Machine-learning estimates, not calculations

Gd3NbO7 (100) grown on ZnTe (110)
functional: ML-predicted r2SCAN+rVV10
separation work: 0.97 J/m^2